## amorphous Sb49P3Se25Te23
ML-r²SCAN with HSE06's shift results
remark: a learned potential made the glass; this method failed a lab check
predicted E_g (Tauc): 0.6 eV

## non-crystalline Nb8.9Ge8Ta7.1Si6.7O69.3
ML-r²SCAN with HSE06's shift results
remark: a learned potential made the glass; this method failed a lab check
predicted E_g (Tauc): 4.6 eV

## non-crystalline GeAsSe (atomic ratio Ge:As:Se = 5:39:56)
ML-r²SCAN with HSE06's shift results
remark: a learned potential made the glass; this method failed a lab check
predicted E_g (Tauc): 1.6 eV

## non-crystalline Hf12.3Nb11Zr8.2O68.5
ML-r²SCAN with HSE06's shift results
remark: a learned potential made the glass; this method failed a lab check
predicted E_g (Tauc): 4.4 eV

## non-crystalline Ta24.3Si5O70.7
ML-r²SCAN with HSE06's shift results
remark: a learned potential made the glass; this method failed a lab check
predicted E_g (Tauc): 4.8 eV

## non-crystalline GeAsTe (atomic ratio Ge:As:Te = 53:16:31)
ML-r²SCAN with HSE06's shift results
remark: a learned potential made the glass; this method failed a lab check
predicted E_g (Tauc): 0.3 eV

## non-crystalline Hf21.3Zr13.1O59N6.6
ML-r²SCAN with HSE06's shift results
remark: a learned potential made the glass; this method failed a lab check
predicted E_g (Tauc): 4.1 eV

## non-crystalline Si30.3Ba4.5O65.2
ML-r²SCAN with HSE06's shift results
remark: a learned potential made the glass; this method failed a lab check
predicted E_g (Tauc): 6.6 eV

## amorphous Na85C15 oxide
ML-r²SCAN with HSE06's shift results
remark: a learned potential made the glass; this method failed a lab check
predicted E_g (Tauc): 3.6 eV

## amorphous Si57Co43 oxynitride with 11% N
ML-r²SCAN with HSE06's shift results
remark: a learned potential made the glass; this method failed a lab check
predicted E_g (Tauc): 4.5 eV

## non-crystalline Si28Hf3Ge2.3O66.7
ML-r²SCAN with HSE06's shift results
remark: a learned potential made the glass; this method failed a lab check
predicted E_g (Tauc): 6.5 eV

## non-crystalline SbSeS (atomic ratio Sb:Se:S = 24:52:24)
ML-r²SCAN with HSE06's shift results
remark: a learned potential made the glass; this method failed a lab check
predicted E_g (Tauc): 1.3 eV

## non-crystalline InGeTeSe (atomic ratio In:Ge:Te:Se = 22:8:33:37)
ML-r²SCAN with HSE06's shift results
remark: a learned potential made the glass; this method failed a lab check
predicted E_g (Tauc): 0.9 eV

## amorphous Ge34Ga20Te46
ML-r²SCAN with HSE06's shift results
remark: a learned potential made the glass; this method failed a lab check
predicted E_g (Tauc): 0.6 eV

## amorphous Si44Al37Zn11Mg8 oxide
ML-r²SCAN with HSE06's shift results
remark: a learned potential made the glass; this method failed a lab check
predicted E_g (Tauc): 5.3 eV

## amorphous Si64Zr36 oxynitride with 30% N
ML-r²SCAN with HSE06's shift results
remark: a learned potential made the glass; this method failed a lab check
predicted E_g (Tauc): 4.0 eV

## amorphous Hf64La36 oxynitride with 11% N
ML-r²SCAN with HSE06's shift results
remark: a learned potential made the glass; this method failed a lab check
predicted E_g (Tauc): 4.2 eV

## non-crystalline Si22.3P6.5Ge3.5O67.7
ML-r²SCAN with HSE06's shift results
remark: a learned potential made the glass; this method failed a lab check
predicted E_g (Tauc): 6.3 eV

## non-crystalline Hf13.3Zr11Ge9O66.7
ML-r²SCAN with HSE06's shift results
remark: a learned potential made the glass; this method failed a lab check
predicted E_g (Tauc): 5.3 eV

## non-crystalline GaGeAsSe (atomic ratio Ga:Ge:As:Se = 17:29:26:28)
ML-r²SCAN with HSE06's shift results
remark: a learned potential made the glass; this method failed a lab check
predicted E_g (Tauc): 0.8 eV

## amorphous Ge8Sb6Te86
ML-r²SCAN with HSE06's shift results
remark: a learned potential made the glass; this method failed a lab check
predicted E_g (Tauc): 0.5 eV

## non-crystalline Zr21.9Sc13.8Ti4.9O30.4N29.2
ML-r²SCAN with HSE06's shift results
remark: a learned potential made the glass; this method failed a lab check
predicted E_g (Tauc): 3.1 eV

## non-crystalline Ti16.7Hf9Zr7.7O66.7
ML-r²SCAN with HSE06's shift results
remark: a learned potential made the glass; this method failed a lab check
predicted E_g (Tauc): 4.2 eV

## non-crystalline Y31.2Bi8.8O60
ML-r²SCAN with HSE06's shift results
remark: a learned potential made the glass; this method failed a lab check
predicted E_g (Tauc): 3.7 eV